Machine-learning estimates, not calculations

tetragonal ZrH2(101) covered by B2 NdCd(111) by estimated r2SCAN+rVV10 → work of interfacial separation 1.72 J m-2
CsCl-type TiRe(110) covered by monoclinic NbTe2(20-1) by estimated r2SCAN+rVV10 → work of interfacial separation 2.16 J m-2
Fm-3m Au(111) on P-4m2 AlGaAs2(112) [zincblende (110)] by estimated r2SCAN+rVV10 (remark: this method failed a lab check: work of separation) → work of interfacial separation 1.19 J m-2
cubic Cs2GeF6(111) covered by trigonal Ac2O3(0001) by estimated r2SCAN+rVV10 → work of interfacial separation 0.45 J m-2
orthorhombic Pd3S(110) covered by δ-TaNi3(010) by estimated r2SCAN+rVV10 → work of interfacial separation 4.4 J m-2
orthorhombic BaAu2P4(111) covered by trigonal Sb2Te(0001) by estimated r2SCAN+rVV10 (remark: this method failed a lab check: work of separation) → work of interfacial separation 0.75 J m-2
orthorhombic GeF2(101) covered by B2 YbIn(111) by estimated r2SCAN+rVV10 (remark: this method failed a lab check: work of separation) → work of interfacial separation 2.67 J m-2
P42/mnm Ti2N(111) on Pm-3m LaMg(100) by estimated r2SCAN+rVV10 → work of interfacial separation 2.19 J m-2